Surrogate-model predictions

crystal	functional	remark	work of interfacial separation [J m-2]
hexagonal Ru(0001) covered by orthorhombic YGe(111)	ML-r2SCAN+rVV10	-	3.39
R-3m AgScO2(01-12) on Pa-3 RuTe2(100)	ML-r2SCAN+rVV10	-	0.64
cubic Ca3SnO(110) covered by rhombohedral Bi(01-12)	ML-r2SCAN+rVV10	this method failed a lab check: work of separation	1.1
P-3m1 Ag2BaS2(10-11) on Cmcm AgCuS(100)	ML-r2SCAN+rVV10	-	0.51